Estimates from a network trained on simulations for materials that may not exist (not simulated directly):

At the ML-r2SCAN level, C₇H₁₁N₃O (P2₁/m) shows a C33 of 25 GPa. According to ML-r2SCAN+U shifted to the HSE06 gap, SrLa₁₅Ni₈O₃₂ (P2₁/c) has a c-axis refractive index at 589 nm of 2.11. According to ML-HSE06+D3, Ca2ZnGaAsO3 (P4/nmm) has an average volume per atom of 14.1 Å³/atom. According to ML-r2SCAN, LaMg₇ (Fm3̄m) has a position of the lowest plasmon resonance of 10.9 eV. At the ML-r2SCAN level, RbCd(NO₂)₃ (R3) shows a longitudinal piezoelectric d constant maximised over direction of 6.4 pC/N. According to ML-r2SCAN+rVV10, Ba₅As₂Te₂ (P4/mmm) has an effective hole mass parallel to the ab plane of 0.77 m0. According to ML-r2SCAN, HfZrTa₁₀Ru₈ (P6₃/mmc) has an interband contribution to ε_2 at 0.75 eV of 59. According to ML-r2SCAN, SnAu₄Si₂ (Cmmm) (remark: probably metallic, and in good metals electrons carry most of the heat) has a κ_L,min of 0.475 W/m-K.